Estimates, from a fitted model

# ML-estimated bandgap [electron volts]; ML-estimated Debye temperature [K]; ML-estimated formation enthalpy [eV per atom]; ML-estimated static relative permittivity; ML-estimated thermal conductivity [W m⁻¹ K⁻¹]
Sr2Ni0.3Mg0.7TeO6: 4.00 450 -2.50 13 2.23
CoSn0.2Mn0.8O3: 1.39 530 -1.67 16 3.72
K0.4Li0.6InI4O12: 4.21 230 -0.74 11 1.09
Mg0.53Zn0.47Se: 3.38 260 -1.18 7.9 4.88
tetragonal Sn0.86Cu0.14O2 [P42/mnm]: 3.13 510 -1.80 13 20.9
Mn2CoTe6: 0.41 220 -0.35 22 1.53
AgH4C2N3O2: 4.10 240 -0.34 5.2 1.01
DyAgS2: 2.45 220 -1.52 15 1.02